| compound | space group | theory | formation energy [eV/atom] |
|---|---|---|---|
| dibarium trisilicate | P-3 | ML-r2SCAN | -3.20 |
| La3Cu4Si4 | Immm | ML-r2SCAN | -0.61 |